CaMnAs<sub>2</sub> (P4/nmm, No. 129) by ML-DFT-r2SCAN -> estimated electronic band gap 0.00 eV